Surrogate-model predictions

Calculations on the Li<sub>i</sub>-Ge<sub>Si</sub> complex in 4H-SiC with estimated HSE06 yield a binding energy for (Ge<sub>Si</sub>-Li<sub>i</sub>)[1+] formed from Ge<sub>Si</sub>[0] + Li<sub>i</sub>[1+] (positive = bound) of 0.12 eV. With estimated HSE06, we obtain for the W<sub>In</sub>-Mo<sub>In</sub> complex in bixbyite In<sub>2</sub>O<sub>3</sub> a binding energy for neutral defects (positive = bound) of -0.29 eV. With estimated HSE06, we obtain for Ag on La's site next to a vacancy of O in hexagonal La2O3 (P-3m1) a binding energy for (Ag<sub>La</sub>-V<sub>O</sub>)[1-] formed from Ag<sub>La</sub>[2-] + V<sub>O</sub>[1+] (positive = bound) of 0.82 eV. With ML-HSE06, we obtain for the Na<sub>i</sub>-Ga<sub>Si</sub> complex in beta-Si<sub>3</sub>N<sub>4</sub> a binding energy for (Ga<sub>Si</sub>-Na<sub>i</sub>)[0] formed from Ga<sub>Si</sub>[1-] + Na<sub>i</sub>[1+] (positive = bound) of 0.78 eV. Calculations on the Sc<sub>Al</sub>-Ca<sub>Al</sub> complex in wurtzite AlN (P6<sub>3</sub>mc) with ML-predicted HSE06 yield a binding energy for (Ca<sub>Al</sub>-Sc<sub>Al</sub>)[1-] formed from Ca<sub>Al</sub>[1-] + Sc<sub>Al</sub>[0] (positive = bound) of -0.04 eV. With ML-estimated HSE06, we obtain for O on Ge's site next to interstitial H in diamond-cubic Ge (Fd-3m) a binding energy for (O<sub>Ge</sub>-H<sub>i</sub>)[1-] formed from O<sub>Ge</sub>[0] + H<sub>i</sub>[1-] (positive = bound) of 1.9 eV. With ML-estimated HSE06, we obtain for the W<sub>Hf</sub>-Br<sub>O</sub> complex in ordered Hf<sub>0.5</sub>Zr<sub>0.5</sub>O<sub>2</sub> (Pc) (an ordered alloy) a binding energy for n-type limit, E<sub>F</sub> = E<sub>c</sub> (positive = bound) of 1.19 eV. Calculations on P on O's site next to interstitial Cu in β-Ga2O3 (C2/m) with estimated HSE06 yield a binding energy for neutral defects (positive = bound) of 2.63 eV. Calculations on the W<sub>Ga</sub>-Be<sub>In</sub> complex in ZnGaInO<sub>4</sub> (P2/m) (an ordered alloy) with surrogate HSE06 yield a binding energy for p-type limit, E<sub>F</sub> = E<sub>v</sub> (positive = bound) of 0.06 eV. With ML-HSE06, we obtain for the Se<sub>S</sub>-O<sub>S</sub> complex in 2H-MoS<sub>2</sub> (P6<sub>3</sub>/mmc) a binding energy for n-type limit, E<sub>F</sub> = E<sub>c</sub> (positive = bound) of 0.01 eV. With estimated HSE06, we obtain for the Ge<sub>Y</sub>-Cl<sub>O</sub> complex in cubic Y<sub>2</sub>O<sub>3</sub> a binding energy for (Cl<sub>O</sub>-Ge<sub>Y</sub>)[2-] formed from Cl<sub>O</sub>[0] + Ge<sub>Y</sub>[2-] (positive = bound) of 1.83 eV. Calculations on the F<sub>i</sub>-N<sub>C</sub> complex in C (Fd-3m) with ML-HSE06 yield a binding energy for n-type limit, E<sub>F</sub> = E<sub>c</sub> (positive = bound) of 0.45 eV. Calculations on the Zn<sub>i</sub>-In<sub>Zn</sub> complex in wurtzite ZnO with surrogate HSE06 yield a binding energy for E<sub>F</sub> = E<sub>v</sub> + E<sub>g</sub>/2 (positive = bound) of -1.12 eV. With surrogate HSE06, we obtain for Ag on Si's site next to C on Si's site in diamond cubic Si (Fd-3m) a binding energy for (Ag<sub>Si</sub>-C<sub>Si</sub>)[1-] formed from Ag<sub>Si</sub>[1-] + C<sub>Si</sub>[0] (positive = bound) of 0.91 eV. With estimated HSE06, we obtain for the O<sub>As</sub>-Al<sub>Ga</sub> complex in zinc blende GaAs (F-43m) a binding energy for (Al<sub>Ga</sub>-O<sub>As</sub>)[1+] formed from Al<sub>Ga</sub>[0] + O<sub>As</sub>[1+] (positive = bound) of 0.4 eV. Calculations on the Al<sub>Ti</sub>-Ag<sub>Ti</sub> complex in tetragonal TiSrO<sub>3</sub> with ML-predicted HSE06 yield a binding energy for (Ag<sub>Ti</sub>-Al<sub>Ti</sub>)[2-] formed from Ag<sub>Ti</sub>[1-] + Al<sub>Ti</sub>[1-] (positive = bound) of 0.19 eV.